{"formula": "Fe2Ga2Se5", "sg": "P-3m1", "case": "(0001) surface", "xc": "an ML model of the study of adsorption in HSE06+D4 (starting from r²SCAN+rVV10's structures)", "energy change on oxygen adsorption using the HSE06 hybrid functional with Grimme's D4 dispersion [eV]": 2.56}
{"formula": "(010)-oriented Nb4AuC2 surface", "sg": "Cmcm", "xc": "an ML model of the study of adsorption in HSE06+D4 (starting from r²SCAN's structures)", "energy change on oxygen adsorption using the HSE06 hybrid functional with Grimme's D4 dispersion [eV]": -2.02}
{"formula": "(001)-oriented Mn3Al2Si4 surface", "sg": "I4/mmm", "xc": "ML-RPBE", "nitrogen adsorption energy calculated with the RPBE functional [eV]": -0.83}
{"formula": "(310)-oriented RhGa surface", "sg": "Pm-3m", "xc": "ML-RPBE", "CH3 adsorption energy using the revised PBE functional of Hammer, Hansen and Nørskov [eV]": 0.95}
{"formula": "(010)-oriented VMoGaC surface", "sg": "Amm2", "xc": "an ML model of the study of adsorption in HSE06 (starting from r²SCAN's structures)", "HSE06-calculated hydrogen adsorption energy ΔE_H [eV]": -0.55}
{"formula": "(100)-oriented Rh2PtB surface", "sg": "C222_1", "xc": "ML-r²SCAN", "S adsorption energy (r2SCAN) [eV]": -2.05}
{"formula": "(10-12)-oriented HfTi2N3 surface", "sg": "P-3m1", "xc": "an ML model of the study of adsorption in HSE06+D4 (starting from r²SCAN's structures)", "energy change on oxygen adsorption using the HSE06 hybrid functional with Grimme's D4 dispersion [eV]": -0.99}
{"formula": "LiScC", "sg": "F-43m", "case": "(110) surface", "xc": "an ML model of the study of adsorption in HSE06+D4 (starting from r²SCAN's structures)", "energy change on hydrogen adsorption using the HSE06 hybrid functional with Grimme's D4 dispersion [eV]": -1.22}
{"formula": "(1-10)-oriented CuTaW3O12 surface", "sg": "P-1", "xc": "an ML model of the study of adsorption in HSE06+D4 (starting from r²SCAN's structures)", "energy change on hydrogen adsorption using the HSE06 hybrid functional with Grimme's D4 dispersion [eV]": -0.23}
{"formula": "(111)-oriented Pt3Cu4Ag surface", "sg": "Pmmm", "xc": "an ML model of the study of adsorption in HSE06+D4 (starting from r²SCAN's structures)", "HSE06-D4 adsorption energy of OH [eV]": 0.17}
{"formula": "(111)-oriented MgPdAuZn surface", "sg": "F-43m", "xc": "an ML model of the study of adsorption in HSE06+D4 (starting from r²SCAN's structures)", "HSE06-D4 adsorption energy of HCOO [eV]": -2.33}
{"formula": "(001)-oriented Pa2B4C surface", "sg": "Pbam", "xc": "an ML model of the study of adsorption in HSE06 (starting from r²SCAN's structures)", "HSE06-calculated oxygen adsorption energy ΔE_O [eV]": -2.55}
{"formula": "(100)-oriented Ru4P2GeSi2 surface", "sg": "C2/m", "xc": "ML-r²SCAN", "O adsorption energy (r2SCAN) [eV]": -0.01}
{"formula": "(110)-oriented Ru2MnTi surface", "sg": "Fm-3m", "xc": "an ML model of the study of adsorption in HSE06 (starting from r²SCAN's structures)", "OH adsorption energy (HSE06) [eV]": -1.21}
{"formula": "(10-1)-oriented YAsAl4 surface", "sg": "P2_1/m", "xc": "an ML model of the study of adsorption in HSE06+D4 (starting from r²SCAN's structures)", "energy change on hydrogen adsorption using the HSE06 hybrid functional with Grimme's D4 dispersion [eV]": -0.28}
{"formula": "(001)-oriented Li2CaEuP2O8 surface", "sg": "P2_1/m", "xc": "an ML model of the study of adsorption in HSE06 (starting from r²SCAN's structures)", "OH adsorption energy (HSE06) [eV]": -0.11}
{"formula": "(0001)-oriented PdGe2 surface", "sg": "P-3m1", "xc": "an ML model of the study of adsorption in HSE06 (starting from r²SCAN's structures)", "CO adsorption energy (HSE06) [eV]": -0.16}
{"formula": "(100)-oriented LaNi4Si4 surface", "sg": "I4/m", "xc": "an ML model of the study of adsorption in HSE06+D4 (starting from r²SCAN+rVV10's structures)", "energy change on hydrogen adsorption using the HSE06 hybrid functional with Grimme's D4 dispersion [eV]": -0.51}
{"formula": "AuPt2GeAs2", "sg": "P63/mmc", "case": "(10-10) surface", "xc": "ML-BEEF-vdW, on RPBE's structures", "H adsorption energy (BEEF-vdW) [eV]": -0.06}
{"formula": "(010)-oriented VPO4 surface", "sg": "P2/c", "xc": "ML-r²SCAN", "H adsorption energy (r2SCAN) [eV]": 0.20}
{"formula": "(010)-oriented C30H22 surface", "sg": "P-1", "xc": "an ML model of the study of adsorption in HSE06+D4 (starting from r²SCAN's structures)", "energy change on hydrogen adsorption using the HSE06 hybrid functional with Grimme's D4 dispersion [eV]": 0.57}
{"formula": "Ba2AgC", "sg": "Pmma", "case": "(013) surface", "xc": "an ML model of the study of adsorption in HSE06+D4 (starting from r²SCAN's structures)", "energy change on sulfur adsorption using the HSE06 hybrid functional with Grimme's D4 dispersion [eV]": -2.80}
{"formula": "(111)-oriented Fe3Al3C surface", "sg": "Fd-3m", "xc": "an ML model of the study of adsorption in HSE06+D4 (starting from r²SCAN's structures)", "energy change on hydrogen adsorption using the HSE06 hybrid functional with Grimme's D4 dispersion [eV]": -0.97}
{"formula": "(110)-oriented Ga2SiTe surface", "sg": "I-42d", "xc": "ML-RPBE", "nitrogen adsorption energy calculated with the RPBE functional [eV]": 0.43}
{"formula": "(100)-oriented ZrIrAl2 surface", "sg": "Cmcm", "xc": "ML-RPBE", "carbon adsorption energy calculated with the RPBE functional [eV]": 1.59}
{"formula": "(211)-oriented NdNi4As2 surface", "sg": "P4_2/mnm", "xc": "ML-RPBE", "CH3 adsorption energy using the revised PBE functional of Hammer, Hansen and Nørskov [eV]": 0.68}
{"formula": "Be8Si7SbPt8", "sg": "Cm", "case": "(100) surface", "xc": "ML-r²SCAN", "H adsorption energy (r2SCAN) [eV]": -0.42}
{"formula": "Sc3ZnO", "sg": "C2/m", "case": "(131) surface", "xc": "ML-RPBE", "carbon adsorption energy calculated with the RPBE functional [eV]": 0.57}
{"formula": "(10-1)-oriented Ni8Ge2P surface", "sg": "C2/m", "xc": "ML-RPBE", "OH adsorption energy using the revised PBE functional of Hammer, Hansen and Nørskov [eV]": 0.01}
{"formula": "CuSb4", "sg": "P21/m", "case": "(001) surface", "xc": "an ML model of the study of adsorption in HSE06+D4 (starting from r²SCAN's structures)", "energy change on oxygen adsorption using the HSE06 hybrid functional with Grimme's D4 dispersion [eV]": 1.22}
{"formula": "(130)-oriented Lu3SiN surface", "sg": "Cmcm", "xc": "an ML model of the study of adsorption in HSE06+D4 (starting from r²SCAN+rVV10's structures)", "energy change on oxygen adsorption using the HSE06 hybrid functional with Grimme's D4 dispersion [eV]": -3.40}
{"formula": "(110)-oriented ScPS surface", "sg": "P4_2/mnm", "xc": "ML-RPBE", "hydrogen adsorption energy calculated with the RPBE functional [eV]": 0.25}